Estimates for ideal, clean interfaces

cubic lithium antimonide (110) with an orthorhombic silver thiophosphate (100) overlayer
functional: ML-r2SCAN+rVV10
work of separation: 1.19 J/m²

B2 ErMg(111) with a hexagonal hafnium(0001) overlayer
functional: ML-r2SCAN+rVV10
work of separation: 2.79 J/m²